| formula | space group | system | functional | four-phonon scattering as a percentage of all scattering of heat-carrying phonons |
|---|---|---|---|---|
| NaLaO2 | P-1 | at 300 K | ML-r2SCAN | 13.6 |
| Sc2GaBiMoWO12 | P-1, No. 2 | 300 K | ML-r2SCAN | 10.1 |
| NiIn2O5 | Cmcm, No. 63 | 300 K | ML-r²SCAN+U | 7.8 |
| NaZr2(PS4)3 | R-3c, No. 167 | 300 K | ML-r2SCAN | 20.8 |
| Tl4CuPoO6 | P-1, No. 2 | 300 K | ML-r2SCAN | 17.8 |
| Ca6O7 | P-1 | at 300 K | ML-r²SCAN+U | 7.3 |
| Ba2Ca2Sb2O | I4/mmm, No. 139 | 300 K | ML-r²SCAN+rVV10 | 9.2 |
| V3ZnNi2O9F3 | Pca21, No. 29 | 300 K | ML-r²SCAN+rVV10 | 8.6 |
| HgBe2Te2Se | Cmc21 | at 300 K | ML-r²SCAN+rVV10 | 15.8 |
| Be2MnS3 | Cc | at 300 K | ML-r2SCAN | 5.11 |
| Ba6Bi9S9IO10 | C2/m, No. 12 | 300 K | ML-r²SCAN+rVV10 | 13.4 |
| CuV(SiO4)2 | P21/m, No. 11 | 300 K | ML-r2SCAN | 11.4 |